Values estimated by a neural network.

[ML-r2SCAN+rVV10 with HSE06 band edges] P42/nmc ZrO2(100) on P42/mnm SnO2(110): conduction offset (film less substrate) = 3.05 eV